Estimated by a model fitted to DFT

Compound & Space group & Case & Functional & Remark & Result \\
\hline
β-Ga2O3 & C2/m & V_O vacancy next to a Na atom at an interstitial site & ML-predicted HSE06 & - & binding energy (positive if they attract) (v_O(+2) + Na_i(+1) → v_O–Na_i(+3)) -0.53 eV \\
α-quartz SiO2 & P3221 & interstitial Cu next to interstitial Cu & ML-HSE06 & - & energy released by the reaction Cu_i(+1) + Cu_i(+1) → Cu_i–Cu_i(+2) -0.91 eV \\
GaSb & F-43m & Cd_Ga–V_Ga pair, q = -2, zinc-blende & ML-predicted HSE06 & - & diffusion barrier 1.86 eV \\
theta-Al2O3 & - & Al on the O site next to a C atom occupying an O site & estimated HSE06 & - & binding energy of the complex formed via Al_O(+3) + C_O(+2) → Al_O–C_O(+5) 1.38 eV \\
zinc-blende GaAs & - & Si on interstitial sites in charge state +4 & ML-estimated r2SCAN & - & migration enthalpy 2.04 eV \\
hexagonal GaN & - & O substituting for N in the first coordination shell of K on the Ga sublattice & ML-HSE06 & - & reaction energy gain for K_Ga(-1) + O_N(+1) → K_Ga–O_N(0) 1.65 eV \\
bixbyite Y2O3 & - & La-on-Y substitution in the first coordination shell of one C atom in place of a host O atom & ML-HSE06 & shallow levels aren't counted & +4/+2 charge-state transition energy above the VBM 2.69 eV \\
zinc-blende BAs & - & interstitially diffusing Mo in charge state +1 & ML-predicted r2SCAN & - & kinetic barrier to long-range diffusion 2.36 eV \\
hexagonal La2O3 & - & Ni at an interstitial site immediately neighbouring an interstitial O atom & estimated HSE06 & - & binding energy (positive if they attract) (Ni_i(+2) + O_i(-2) → Ni_i–O_i(0)) 1.14 eV \\
rutile SnO2 & P42/mnm & Zr on the Sn site beside Sb in place of one Sn atom & ML-estimated HSE06 & - & E_B (neutral) 0.08 eV \\
cuprite Cu2O & - & nearest-neighbor pair of a Cl atom at an interstitial site and a C_O substitution & ML-HSE06 & - & complex binding energy for total charge +1 1.51 eV \\
4H-SiC & - & nearest-neighbor pair of a sulfur atom occupying a carbon site and indium in place of one silicon atom & ML-predicted HSE06 & shallow levels aren't counted & transition level above valence band (0/-1) 3.11 eV \\
InP & F-43m & Au(i) [-1], zinc-blende & surrogate HSE06 & - & energy barrier for diffusion (excluding formation) 0.83 eV \\
monoclinic ZrO2 & - & Ge_Zr-Si_Zr pair & surrogate HSE06 & - & binding energy for all-neutral constituents 0.61 eV \\
hafnon (HfSiO4) & - & Ga_Hf-Zr_Si complex & ML-predicted HSE06 & - & energy released by the reaction Ga_Hf(-1) + Zr_Si(0) → Ga_Hf–Zr_Si(-1) 0.51 eV \\
diamond cubic Si & Fd-3m & O_Si-Cr_i pair & estimated HSE06 & - & binding energy for E_F pinned at the valence band's top 0.52 eV \\
monoclinic HfO2 & P21/c & Nb substituting for Hf beside Nb substituting for Hf & surrogate HSE06 & - & binding energy (positive if they attract) (Nb_Hf(-1) + Nb_Hf(0) → Nb_Hf–Nb_Hf(-1)) 0.2 eV \\
rutile TiO2 & - & W replacing a Ti atom beside substitutional Te on the O sublattice & ML-estimated HSE06 & - & binding energy associated with Te_O(0) + W_Ti(-1) → Te_O–W_Ti(-1) 0.39 eV \\
diamond-cubic Ge & Fd-3m & Te-on-Ge substitution paired with the Ru_Ge substitutional defect at nearest-neighbour distance & ML-HSE06 & - & association energy for Ru_Ge(0) + Te_Ge(+2) → Ru_Ge–Te_Ge(+2) 0.58 eV \\
HfZrO4 & Pc & La at a Hf site next to a vacancy on the Zr site, an ordered alloy & ML-HSE06 & - & pair binding energy for a Fermi level at the host's own trapped hole's level 1.5 eV \\
diamond (C) & - & 1NN complex of the K interstitial with Au substituting for C & estimated HSE06 & - & binding energy (attraction positive) for Au_C(-2) + K_i(+1) → Au_C–K_i(-1) 3.71 eV \\
h-BN & - & Be on the B site paired with a Lu atom occupying a B site & estimated HSE06 & - & binding energy (positive if they attract) (Fermi level at the valence band's top) 1.69 eV \\
zinc-blende GaP & - & Si on the Ga site paired with a C atom at an interstitial site & ML-HSE06 & - & binding energy of the neutral pair 1.78 eV \\
bixbyite In2O3 & - & Nb atom at an interstitial site in charge state +1 & estimated HSE06 & - & migration barrier 1.83 eV \\
ZnSe & F-43m & antimony migration by the vacancy mechanism, zinc-blende, on Zn's site, paired with a vacancy of Zn, charge -1 & surrogate r2SCAN & - & energy barrier for diffusion (excluding formation) 1.7 eV \\
CuAu-I ordered InGaAs2 & - & K_Ga-Sr_In pair, an ordered alloy & ML-HSE06 & shallow levels aren't counted & ε(0/-1) referenced to the valence band edge 0.21 eV \\
beta-Si3N4 & P63/m & B_Si-Sc_Si complex & ML-estimated HSE06 & - & binding energy (positive if they attract) (between neutral defects) 1.04 eV \\
zincite (ZnO) & - & silver substituting for zinc next to carbon substituting for oxygen & ML-HSE06 & - & reaction energy gain for Ag_Zn(0) + C_O(+1) → Ag_Zn–C_O(+1) 2.14 eV \\
Ir & - & Pt_Ir bound to a nearest-neighbour Ir vacancy, fcc & estimated r2SCAN & - & kinetic barrier to long-range diffusion 2.57 eV \\
2H-WSe2 & P63/mmc & one Ge atom in place of a host W atom and Hf at a site normally held by W on neighbouring sites & ML-estimated HSE06 & - & fixed-charge binding energy for Ge_W(-1) + Hf_W(-2) → Ge_W–Hf_W(-3) -0.68 eV \\
zinc-blende CdTe & - & Co(i)(+1) & ML-estimated r2SCAN & - & migration barrier 0.43 eV \\
ZnS & - & Be_Zn with a neighbouring V_Zn carrying total charge -2, zinc-blende & estimated r2SCAN & - & diffusion barrier 1.51 eV \\